# Approximate values from a learned model for materials that may not exist (not calculations)

CuTi3V2(PO4)6 (P1)
functional: ML-r2SCAN+U
shear modulus: 52 GPa

AgIr8 (I4/mmm)
functional: ML-DFT (r2SCAN)
shear modulus: 167 GPa

Ta4C2SiP (R-3m)
functional: ML-DFT (r2SCAN)
shear modulus: 122 GPa

Ba20TlGe6Bi5 (C222_1)
functional: ML-DFT (r2SCAN)
shear modulus: 13.7 GPa

Ir3Pd4PtC8 (Pbcm)
functional: ML-DFT (r2SCAN)
shear modulus: 99 GPa

BaTeF6 (P2_1)
functional: ML-r2SCAN+rVV10
shear modulus: 17.7 GPa

BeGeAsP (Cc)
functional: ML-r2SCAN+rVV10
shear modulus: 65 GPa

Na5SbO5 (C2/c)
functional: ML-r2SCAN+rVV10
shear modulus: 37.0 GPa